bilayer of Al₂Te₃ / ML-r2SCAN+rVV10 (remark: this method failed a lab check) / work of separation 0.221 J m⁻²
bilayer PdSeS / ML-r2SCAN+rVV10 (remark: this method failed a lab check) / work of separation 0.413 J m⁻²